GeAcPt4 (F-43m) was studied in ML-r2SCAN, where its estimated bandgap equals 0.00 eV. Li1 O4 Rh1 Si1 (Pnma, no. 62) was studied in ML-r2SCAN, where its compression modulus equals 148 GPa. Hf2 N4 Si1 (P-3m1, no. 164) was studied in ML-r2SCAN, where its modulus of rigidity equals 79 GPa. Within ML-r2SCAN+rVV10, MnS(100) [Fm-3m] on Sr4As2O(001) [I4/mmm] (remark: this method failed a lab check) is found to have a W_sep of 0.79 J/m². Within ML-r2SCAN+rVV10, CaF2(110) [Fm-3m] on KBr(100) [Fm-3m], coincidence cell 2 (remark: this method failed a lab check) is found to have a W_sep of 0.30 J/m². a-Ga2O3/ML MoS2 was studied in ML-r2SCAN with hybrid band edges (remark: a learned potential made the glass; this method failed a lab check), where its conduction-band offset ΔEc (Ga2O3 relative to MoS2) equals 0.15 eV. Within ML-r2SCAN+U, a neutral O vacancy in La1 O8 S2 V1 (P-1, no. 2) (O-rich) is found to have a formation energy of 3.24 eV. Interstitial H in BaMgAsF (P4/nmm) (in the growth that favours it most) was studied in ML-r2SCAN with HSE06 band edges (remark: further charges may be stable), where its energy of defect formation with the Fermi level at the gap centre equals 1.61 eV.